Estimated by a model fitted to DFT

{"formula": "Cmcm YSi(111) on Fm-3m ScAs(100)", "xc": "estimated r²SCAN+rVV10", "work per unit area to separate the interface into two free surfaces [J/m²]": 1.2}